Machine-learning estimates, not calculations

Task: estimate the ML-estimated HSE06 result for K occupying one Ti site immediately neighbouring Fe at a site normally held by Ti in anatase TiO2 (space group I41/amd) (remark: shallow levels aren't counted).
Answer: ε(+1/0) − E_V 1.13 eV

Task: estimate the ML-HSE06 result for the Se_O-N_i complex in monoclinic Ga2O3 (remark: shallow levels aren't counted).
Answer: transition level for +5/+4 relative to the VBM 0.41 eV

Q: What does ML-predicted HSE06 give for the nearest-neighbour pair of Ca substituting for Zr and an extra Co atom between lattice sites in monoclinic ZrO2 (remark: shallow levels aren't counted)?
A: The transition level above valence band (0/-1) is 3.17 eV.

Q: What does ML-HSE06 give for Hf on Al's site next to Li on La's site in rhombohedral perovskite LaAlO3 (remark: shallow levels aren't counted)?
A: The transition level above valence band (+2/+1) is 0.14 eV.

Q: What does estimated HSE06 give for the Be_Hf-Ca_Zr pair in HfZrO4 (space group Pc) (an ordered alloy) (remark: shallow levels aren't counted)?
A: The -2/-4 thermodynamic level (from VBM) is 2.01 eV.

Task: estimate the surrogate HSE06 result for the Si_Ga-Ta_Ga pair in wurtzite GaN (remark: shallow levels aren't counted).
Answer: transition level for +3/+2 relative to the VBM 2.05 eV

Task: estimate the estimated HSE06 result for iron at an aluminum site next to a Fe_i interstitial in α-Al2O3 (remark: shallow levels aren't counted).
Answer: ε(-1/-2) above the valence band maximum 7.5 eV

Q: What does surrogate HSE06 give for Al in place of one Mo atom paired with a W atom occupying a Mo site in 2H-MoS2 (space group P63/mmc) (remark: shallow levels aren't counted)?
A: The thermodynamic charge transition level (-2/-3) from the valence band is 1.07 eV.

Q: What does ML-HSE06 give for one Sr atom in place of a host Si atom with a single Nb atom replacing Si as its nearest neighbour in alpha-quartz SiO2 (remark: shallow levels aren't counted)?
A: The ε(+1/0) referenced to the valence band edge is 2 eV.

Task: estimate the surrogate HSE06 result for manganese at a tungsten site next to a hydrogen atom at an interstitial site in 2H-WSe2 (space group P63/mmc) (remark: shallow levels aren't counted).
Answer: location of ε(+1/0) above the valence band edge 0.37 eV

Task: estimate the ML-HSE06 result for substitutional P on the B site as a nearest neighbour of Sc occupying one B site in cubic BN (remark: shallow levels aren't counted).
Answer: location of ε(0/-2) above the valence band edge 5.53 eV

Task: estimate the surrogate HSE06 result for the Cd-on-Al substitution as a nearest neighbour of Be at a site normally held by Al in 2H-AlN (remark: shallow levels aren't counted).
Answer: ε(+1/0) − E_V 0.22 eV

Task: estimate the ML-predicted HSE06 result for a V_Hf vacancy beside yttrium on the hafnium site in polar orthorhombic HfO2 (remark: shallow levels aren't counted).
Answer: ε(-2/-3) above the valence band maximum 2.01 eV

Task: estimate the surrogate HSE06 result for the La-on-Be substitution directly beside Zr on the Be sublattice in wurtzite BeO (remark: shallow levels aren't counted).
Answer: thermodynamic +1/0 level above the valence band 7.46 eV

Task: estimate the surrogate HSE06 result for interstitial Cu and one Ni atom in place of a host Ga atom side by side in zinc-blende GaP (remark: shallow levels aren't counted).
Answer: transition level above valence band (0/-2) 2.24 eV

Q: What does ML-predicted HSE06 give for Si on C's site next to a vacancy of C in 4H-SiC (remark: shallow levels aren't counted)?
A: The +1/0 charge-state transition energy above the VBM is 1.52 eV.